1. monoclinic CaW₂O₇ (No. 4), Ag-on-Ca substitution: an ML model of the study of a defect (r²SCAN, against HSE06's band edges) (remark: further charges may be stable) defect formation enthalpy at mid-gap EF under the growth conditions most favourable to the defect 0.8 eV
2. Pt₃Sn (111)/Ta₂O₅ (111) interface: ML-r²SCAN+rVV10 (remark: this method failed a lab check) interfacial work of separation 0.9 J/m²
3. cubic RaO₂ (No. 205): ML-r2SCAN ΔHf -1.8 eV/atom
4. double perovskite La₂MgGeO₆: ML-r2SCAN high-frequency relative permittivity 4.3
5. CrAsO3 (Pnma): ML-r²SCAN+U and HSE06 high-frequency relative permittivity 5.6
6. triclinic C₃₂H₂₈F₆N₈O₄Zn (No. 2), Cl-on-F substitution: ML-HSE06 (remark: further charges may be stable) (-/0) CTL above the VBM 4.5 eV
7. BaCuSbOSe2 (P21/m), (201) surface, from the bulk band edges: ML-r2SCAN ionization potential 4.4 eV
8. orthorhombic NaPt₅Be₄ (No. 47): ML-r2SCAN plasma frequency 5.9 eV